Machine-learning estimates for materials that may not exist:

Calculations on PbAs6N12H4 (space group Pmmm) with ML-HSE06 yield a predicted energy gap of 2.9 eV. With ML-HSE06, we obtain for LaTl2Br5 (space group Pnma) a predicted energy gap of 3.9 eV. With ML-HSE06, we obtain for RaScO(AsO4) (space group C2/c) a predicted energy gap of 4.5 eV. With ML-HSE06+D3, we obtain for CsGaTe2 (space group I-42d) a predicted energy gap of 2.2 eV.